{"compound": "wurtzite-stannite Cu2HgSiSe4(110) covered by rhombohedral gallium oxide (01-12)", "method": "ML-r2SCAN+rVV10 with HSE06 band edges", "hole barrier from Ga2O3 into Cu2HgSiSe4 [eV]": -2.72}
{"compound": "orthorhombic barium bromide (100) covered by cubic argon(110)", "method": "ML-r2SCAN+rVV10 with HSE06 band edges", "hole barrier from Ar into BaBr2 [eV]": -3.61}
{"compound": "tetragonal copper aluminum disulfide (101) covered by orthorhombic copper antimony disulfide (100)", "method": "ML-r2SCAN+rVV10 with HSE06 band edges", "hole barrier from CuSbS2 into CuAlS2 [eV]": 0.40}
{"compound": "cubic SiC2N4(111) covered by trigonal SrMg2N2(0001)", "method": "ML-r2SCAN+rVV10 with HSE06 band edges", "hole barrier from SrMg2N2 into SiC2N4 [eV]": 2.21}